Rough figures, taken from calculations and perturbed at random.

As for wide sample 3 of the a-Ti0.50(Si,Ge)0.50/Si0.5Ge0.5 contact stack with one Si atom of the amorphous film (site 11, adjacent to 7 Ti and 3 Si) replaced by Al, the dopant segregation energy referenced to the bulk with approximate HSE06 + SOC comes out at about -1.3 eV.
We consider B on Si's site next to S on C's site in 4H-SiC (P63mc), for which the approximate DFT-r2SCAN binding energy (positive if bound) for B_Si′ + S_C^• ⇌ (B_Si-S_C)^× is 1.76 eV.
[approximate DFT-HSE06] The (+/0) level relative to the valence band maximum for the yttrium–carbon complex (Y_Hf–C_O) in ferroelectric orthorhombic hafnium(IV) oxide is 2.85 eV.
Approximate DFT-HSE06 predicts the barrier to long-range migration in three dimensions for diffusion of silicon-site carbon via silicon vacancies in diamond-cubic elemental silicon (charge state -1, unpaired electrons: 1) to be about 2.97 eV.
For reference, the approximate DFT-r2SCAN E_rel (substitutional, Si atomic layer 2, main interface site = 0) for germanium occupying the silicon site at the interface of GaP grown on (001)-oriented silicon (1.69 × 10¹⁴ atoms per square centimeter) is 0.0 eV.
Turning to migration of the helium interstitial in 4H-carborundum (charge state 0), the approximate DFT-HSE06 E_mig within the (0 0 1) plane amounts to about 2.5 eV.
Modelling migration of the indium interstitial in monoclinic zirconium(IV) oxide (charge state +3) with approximate DFT-HSE06, one finds that the E_mig within the (-1 0 2) plane is 1.97 eV.
Density functional theory with approximate r2SCAN with hybrid band edges puts the conduction band offset (CBO, barrier for electrons) for 4H-SiC with a Hf2P2O9 overlayer (remark: a learned potential made the glass; this method failed a lab check: barrier for electrons) at about 2.89 eV.
For the Ev(bottom layer) - Ev(top layer) for a WSeTe/BiTeI van der Waals heterostructure (remark: unreliable, as it has next to no gap; this method failed a lab check: barrier for holes), the approximate r2SCAN+rVV10 with HSE06 band edges value is about -1.12 eV.
With the approximate DFT-HSE06 functional, the (2+/0) level relative to the valence band maximum for the tellurium–sulfur complex (Te_P–S_P) in 3C-gallium monophosphide (remark: the host may rearrange around S_P–Te_P(0)) works out to 1.8 eV.
Next is N on O's site next to Ti on Zr's site in monoclinic ZrO2 (P21/c), where approximate DFT-r2SCAN puts the lowest total energy found for defects 4.4 Å apart minus that of the nearest pair in the -1 charge state at 0.13 eV.
Based on approximate DFT-HSE06, the energy at the Ga site in the second atomic layer of In0.25Ga0.75N relative to the main interface site for Zn in place of Ga or In at the interface of In0.25Ga0.75N on GaN(0001) (2.85×10¹⁴ per cm²) is estimated at about 0.0 eV.
